Crystal, Space group, Case, Theory, Remark, Trap level Et − Ev (1+/0) [eV]
Sr3Ca2O5, P-3m1, F on O's site, ML-HSE06, further charges may be stable, 4.94
CaK2O6Se2, R-3m, cobalt substitutional on calcium, ML-r2SCAN with HSE06 band edges, further charges may be stable, 1.26
Ga2AsP, I-42d, interstitial P, ML-r2SCAN+rVV10 with HSE06 band edges, further charges may be stable, 0.71
Al7BiIn24P32, P-43m, phosphorus-on-aluminum antisite, ML-r2SCAN+rVV10 with HSE06 band edges, further charges may be stable, 0.90
C6H8N2O3S, P21/c, hydrogen vacancy, ML-r2SCAN+rVV10 with HSE06 band edges, further charges may be stable, 0.72
H13LiMg4Os2, P63/mmc, manganese substitutional on magnesium, ML-HSE06, further charges may be stable, 1.43
ordered Ge0.1875Si0.8125, P1, aluminum substitutional on germanium, ML-r2SCAN with HSE06 band edges, further charges may be stable, 0.01
SnSe, Pnma, F on Se's site, ML-DD-RSH-CAM, further charges may be stable, 0.98
ScInO3, R-3, Zr on Sc's site, ML-HSE06, further charges may be stable, 4.81
Mg2GeO4, Fd-3m, Sb on Ge's site, ML-r2SCAN with HSE06 band edges, further charges may be stable, 3.86
Nd4O12Sn3, P1, oxygen interstitial, ML-r2SCAN with HSE06 band edges, further charges may be stable; 4f levels left out, 0.96
Ag2GaLuO4, P-3m1, chlorine substitutional on oxygen, ML-r2SCAN with HSE06 band edges, further charges may be stable, 2.23
dilead trioxide (Pb2O3), Cmcm, lead-on-oxygen antisite, ML-r2SCAN+rVV10 with HSE06 band edges, further charges may be stable, 1.44
CuLa3Se7Si, P63, niobium substitutional on copper, ML-r2SCAN+rVV10 with HSE06 band edges, further charges may be stable, 1.73
MgSe4Y2, Fd-3m, magnesium interstitial, ML-HSE06, further charges may be stable, 2.21
gallium monoarsenide (GaAs), P63mc, nickel substitutional on arsenic, ML-r2SCAN with HSE06 band edges, further charges may be stable, 0.08
AgMgVO4, Pnma, interstitial H, ML-HSE06, further charges may be stable, 2.39
orthorhombic aluminium molybdate, -, silicon substitutional on aluminum, ML-HSE06, further charges may be stable, 3.99
K2PtS2, Cmc21, dysprosium substitutional on potassium, ML-r2SCAN with HSE06 band edges, further charges may be stable; 4f levels left out, 1.69
magnesium metasilicate (MgSiO3), C2/c, nitrogen substitutional on silicon, ML-r2SCAN with HSE06 band edges, further charges may be stable, 2.00
thallium indium selenide (TlInSe2), R-3m, selenium interstitial, ML-r2SCAN+rVV10 with HSE06 band edges, further charges may be stable, 0.09
ZrSe3, P21/m, F on Se's site, ML-r2SCAN+rVV10 with HSE06 band edges, further charges may be stable, 1.01
barium thiocyanate (Ba(SCN)2), C2/c, sulfur-on-nitrogen antisite, ML-r2SCAN with HSE06 band edges, further charges may be stable, 2.33
lead disulfide (PbS2), P21/c, magnesium substitutional on lead, ML-r2SCAN+rVV10 with HSE06 band edges, further charges may be stable, 0.01